Machine-learning estimates (not first-principles results)

ML-r2SCAN+U gives NbWO5 (C2/c, #15) a formation energy of -2.48 eV per atom.